Task: estimate the ML-r2SCAN+rVV10 result for CrB4(001)/Ba4Sb2O(001) (remark: this method failed a lab check).
Answer: work of separation W_sep 1.27 J/m2

Q: What does ML-r2SCAN+rVV10 give for BaSe(100)/ScPtSb(110) (remark: this method failed a lab check)?
A: The work of separation W_sep is 0.81 J/m2.

Task: estimate the ML-r2SCAN+rVV10 result for NbO(100)/Ba3P4(110) (remark: this method failed a lab check).
Answer: work of separation W_sep 2.09 J/m2

Task: estimate the ML-r2SCAN+rVV10 result for Pm-3n Nb3Pt(100) on Fm-3m Co2FeAl(100) (remark: this method failed a lab check).
Answer: work of separation W_sep 5.24 J/m2

Q: What does ML-r2SCAN+rVV10 give for BaAg5(10-10)/SrO(100), fit 2 (remark: this method failed a lab check)?
A: The work of separation W_sep is 0.73 J/m2.

Q: What does ML-r2SCAN+rVV10 give for Sc3InN(100)/ScPt3(111) (remark: this method failed a lab check)?
A: The work of separation W_sep is 3.68 J/m2.

Task: estimate the ML-r2SCAN+rVV10 result for I4122 CdAs2(100) on Cmcm KCuO2(010) (remark: this method failed a lab check).
Answer: work of separation W_sep 0.46 J/m2

Task: estimate the ML-r2SCAN+rVV10 result for tetragonal YSi2(001)/La4Ti3O12(10-14), fit 2 (remark: this method failed a lab check).
Answer: work of separation W_sep 1.15 J/m2

Task: estimate the ML-r2SCAN+rVV10 result for I4/mmm Ba2ZnN2(001) on I4/mcm BaTe2(101) (remark: this method failed a lab check).
Answer: work of separation W_sep 0.84 J/m2

Task: estimate the ML-r2SCAN+rVV10 result for F-43m CdSe(100) on Pnma BaCu2Se2(100) (remark: this method failed a lab check).
Answer: work of separation W_sep 1.10 J/m2

Task: estimate the ML-r2SCAN+rVV10 result for P21/c MoO2(010) on Fm-3m Mg2Si(111) (remark: this method failed a lab check).
Answer: work of separation W_sep 1.23 J/m2

Q: What does ML-r2SCAN+rVV10 give for ZnSe2(100)/RbSmO2(0001) (remark: this method failed a lab check)?
A: The work of separation W_sep is 0.36 J/m2.